ML estimates for possibly hypothetical materials (not calculations).

[ML-DFT-r2SCAN] CrAsAu3Se4O12 in P-1: predicted least direct gap with spin-orbit coupling = 1.01 eV
[ML-r²SCAN+rVV10] monoclinic ordered Rb1.5Li0.5TlBr3 in C2/m, No. 12: predicted least direct gap with spin-orbit coupling = 3.69 eV
[ML-DFT-HSE06] Rb3La2BiSe6 in Immm: predicted least direct gap with spin-orbit coupling = 2.75 eV
[ML-DFT-HSE06] monoclinic KBa3InH3I7 in P2_1, No. 4: predicted least direct gap with spin-orbit coupling = 3.72 eV
[ML-DFT-r2SCAN] NZP-type RbHf2(PO4)3: predicted least direct gap with spin-orbit coupling = 5.83 eV
[ML-r²SCAN+rVV10] rhombohedral Tl2PbCl6 in R-3, No. 148: predicted least direct gap with spin-orbit coupling = 2.32 eV
[ML-DFT-HSE06] tetragonal Ag4ZrTe4 in I-42m, No. 121: predicted least direct gap with spin-orbit coupling = 2.25 eV
[ML-DFT-HSE06] rhombohedral NaSn3SbSe5 in R3m, No. 160: predicted least direct gap with spin-orbit coupling = 0.45 eV